## RuNiSb4 (Pmm2, No. 25)
ML-DFT-r2SCAN results
width of hyperbolic range: 0.001 eV